# Values estimated by a neural network (not simulated directly)

At the ML-r2SCAN meta-GGA level, amorphous Si68Y32 oxide (remark: a learned potential made the glass) shows a ΔE_form of -3.19 eV atom⁻¹.

According to ML-r2SCAN meta-GGA, Ru and Ta on each other's sites in Ta4WRu (P4/mmm) (charge: 0) has an energy cost of swapping two nearby atoms of 1.08 eV.

At the ML-HSE06 hybrid DFT level, Zn16RhSi15O48 (P1) shows an estimated electronic band gap of 2.63 eV.

At the ML-r2SCAN meta-GGA level, crystalline Ag3Zr on amorphous ZrO2 (remark: a learned potential made the glass) shows an unrelaxed W_sep of 2.53 J/m2.